{"compound": "C2H8Li2Cl8O8", "space_group": "C2/c", "method": "ML-r²SCAN+rVV10", "stiffness coefficient c44 [GPa]": 7.7}